Output of a DFT surrogate for real and hypothetical materials.

[ML-r²SCAN+rVV10] (11-20)-oriented PdBa2Li surface (R3m, no. 160): work function = 2.42 eV